Estimates from a network trained on simulations for materials that may not exist (not first-principles results):

[ML-DFT-r2SCAN] Zr3Ti3CuP2 (P321): cohesive energy per atom = 5.51 eV per atom
[ML-r2SCAN shifted to the HSE06 gap] SiB4Pd6O18 (Pmc21): long-wavelength birefringence = 0.34
[ML-DFT-r2SCAN] LiVO3 (C2): Poisson's ratio σ = 0.284
[ML-r2SCAN+rVV10 shifted to the HSE06 gap] Y2Se2S (Immm, #71): refractive index extrapolated to infinite wavelength = 2.49
[ML-r2SCAN+rVV10 and r2SCAN] AlInRa2S5 (Cmc21, #36): maximum k_t² = 1.13 %
[ML-DFT-r2SCAN] Sn4Be3MgTe4O24 (Cm, #8): phonon free energy Fph(1000 K) = -161 meV per atom
[ML-DFT-r2SCAN] Ru3Ir13Co15Sc4 (P4/mmm, #123): 450 nm reflectance = 60.7 %
[ML-DFT-r2SCAN] Ga2Ni2Ge13Ru2W4 (P-3m1): stiffness matrix element C12 = 103 GPa
[ML-r2SCAN with HSE06 band edges] Zr2Si on GaSb(001) (remark: this method failed a lab check): p-type barrier height = 0.17 eV
[ML-DFT-r2SCAN] BeZnS2 (I-42d, #122): polaron mass for holes = 0.81 m_e
[ML-r2SCAN+rVV10] amorphous Cr79Al17Ca4 oxynitride with 50% N (remark: a learned potential made the glass): average cation coordination number = 4.69
[ML-DFT-r2SCAN] Ru9Co7MgPr19 (R-3, #148): Re εr at 633 nm wavelength = 0.1
[ML-r2SCAN+U shifted to the HSE06 gap] NaFeCO3F (P-6c2, #188): long-wavelength birefringence = 0.137
[ML-PBEsol+U] NbSmO4 (C2/c, #15): electronic polarisability = 10.4 Å³ per formula unit
[ML-DFT-r2SCAN] Ta4Ti2Ge3C3 (C2/c, #15): cohesive energy per atom = 6.99 eV per atom
[ML-DFT-r2SCAN] SrCaSi4 (F-43m, #216): elastic anisotropy (universal index) = 0.084